Estimates, from a fitted model

# ML-estimated v_L [m/s]; ML-estimated volume per atom [Å³/atom]; ML-estimated bulk modulus B [GPa]
SbCuWF: 3600 16.61 80
Zr1.008Sc0.112Sb0.9Ir0.98: 4800 20.3 160
AgGe2AsSe6: 3000 24.5 31
Cs3Pr3Ge2Se8: 3000 33.1 26
Si0.9Sb0.1: 7170 20.9 80
HfMgN2: 6764 11.11 190
InSnAgS4: 4200 22.1 62
RbSnP (P4/nmm): 3600 31.3 31
Hf2N3: 5729 10.75 240
Ba0.92Ni4Sb9.6Sn2.4: 4200 23.6 77
Zn0.74Fe0.171Co0.009Mg0.08Al1.99O4: 9000 9.57 210
Mg2Si0.3861Ge0.0039Sn0.6Bi0.01: 5662 24.0 47
Hf15Si13: 5296 17.09 160
CuBi2Ru4: 4200 16.91 150
NdNiBi: 3800 23.4 80
V2SC: 7659 11.52 200
Cu2.95Ag0.05AsSe4: 4100 21.5 67
ZnIn2TeS3: 3700 26.2 39
Al3HI10: 2000 40.3 7.9
CuH6BrO2: 3500 10.94 19
Ca0.92Ni4Sb10.4Sn1.6: 4300 22.8 80
InZrSe3: 3200 26.2 33
Y3Sc5Ru2O16: 7238 11.74 170
Tc2Cl23N3: 2600 25.7 9
ZrTaFe: 4600 17.05 160
SrTb2Se3O11: 4500 14.77 67
Hf3GeC2: 5430 14.50 200
Ti3Tl3Ni6Sb7S7: 3900 20.1 68
ordered Ba0.75Sr0.25Cl2: 3800 30.0 32
HfMoFe: 4800 15.92 180
CuLaSb: 4200 24.8 70
Al5La3Se12: 3900 25.7 46